# ML estimates for possibly hypothetical materials

## Ba3Se2S in P-3m1, at 300 kelvin
ML-r2SCAN+rVV10 results
isotopically pure lattice thermal conductivity: 5 W/m·K

## amorphous Sn44Zn42S14 oxide
ML-r2SCAN+rVV10 results
remark: a learned potential made the glass
density: 5.7 g/cc

## W2Ge in P1
ML-PBEsol results
estimated band gap: 0.0 eV

## AlSb/Al0.5625Ga0.4375As0.125Sb0.875 on GaSb(001)
ML-HSE06+SOC results
remark: this method failed a lab check
conduction-band offset (second layer minus the first layer): -0.1 eV

## PtSnZn2Al4 in P4/mmm
ML-r2SCAN results
resistivity ρ at 300 K: 10 micro-ohm cm

## Ga6CdSiO12 in R-3
ML-r2SCAN results
modulus of rigidity: 87 GPa

## Sn3Y5 in P63/mcm, Y vacancy (Va(Y)) diffusion, path: the easiest
ML-r2SCAN on a learned potential's paths results
migration energy ΔEm: 1.2 eV

## bilayer of Nb2Te
ML-r2SCAN+rVV10 results
remark: this method failed a lab check
work of adhesion: 0.52 J/m^2